None of the values below was calculated or measured; each is a machine-learned estimate of what the named method would yield. Some random noise has been added.

In this work, the interstitial-to-cluster binding energy for interstitial B bound to a dopant-vacancy complex of composition As3V in diamond-cubic Ge (No. 227) (remark: all defects neutral) at the surrogate HSE06 level is about 3.3 eV.
The short answer is that the surrogate HSE06 pair binding energy (positive = bound) for neutral pair from neutral constituents for a complex of Si-site Y and Ge-site vanadium in zinc-blende SiGe (an ordered alloy) is 3.2 eV.
Evaluating the binding energy (positive if they attract) (between neutral defects) for a defect pair of a substitutional vanadium impurity and lithium in an interstitial position in Si with surrogate HSE06 gives 1.0 eV.
The value we adopt for the surrogate HSE06 interstitial binding energy (relative to the existing neutral cluster and a distant neutral interstitial, positive if bound) of a vacancy whose nearest neighbours include four Ge in Si with one Al atom in an interstitial position attached is 5.9 eV.
With surrogate HSE06, the binding energy (positive if they attract) (between neutral defects) for C_i–Mn_Ge in zinc-blende Si0.5Ge0.5 (F-43m, no. 216, modeled as an ordered alloy) is about 2.3 eV.
Modelling a single W interstitial bound to a vacancy with three Ge on neighbouring lattice sites in diamond cubic silicon with surrogate HSE06, one finds that the interstitial detachment energy (cost of moving the added interstitial far from the cluster, all species neutral) is 2.8 eV.
Surrogate HSE06 puts the binding energy E_b for neutral pair from neutral constituents (positive = bound) for O_Si–Fe_i in zinc-blende SiGe (ordered arrangement of the alloy atoms) at 1.2 eV.
In the case of the defect in Si-I made by adding interstitial Nb to the dopant-decorated vacancy SV, the trap binding energy (last interstitial only, all species neutral, positive if trapped) from surrogate HSE06 is about 2.9 eV.
Result for the complex formed by an oxygen interstitial defect and a substitutional gallium impurity at the germanium site in zinc-blende SiGe (ordered arrangement of the alloy atoms), surrogate HSE06 level, binding energy (positive if they attract) (between neutral defects): 0.8 eV.
Modelling a cadmium substitutional adjacent to a selenium substitutional in diamond-cubic Ge with surrogate HSE06, one finds that the binding energy (positive if they attract) (between neutral defects) is about 2.2 eV.
For the defect in diamond-cubic Ge (Fd-3m) made by adding a single Zn interstitial to a cluster of four Te substituted next to a vacancy, the incremental binding energy (separate cluster and interstitial minus the combined complex, all neutral) expected from surrogate HSE06 is 0.8 eV.
The capture energy (drop in energy on adding one neutral interstitial to the neutral cluster) obtained with surrogate HSE06 for the defect in diamond cubic Si (Fd-3m) made by adding an interstitial Co atom to the NV cluster is 3.8 eV.
Density functional theory with surrogate HSE06 puts the association energy (neutral defects, > 0 is attractive) for a nearest-neighbor Pd(Si)–Be(Si) pair in zinc-blende Si₀.₅Ge₀.₅ (modeled as an ordered alloy) at 0.52 eV.
